Machine-learning estimates, not calculations

Q: What does ML-estimated r2SCAN+rVV10 give for Ca(001) on NbO(110) (niobium monoxide structure) (remark: this method has passed no lab check, and failed one on pairs that react)?
A: The interfacial cleavage energy is 2.02 J m⁻².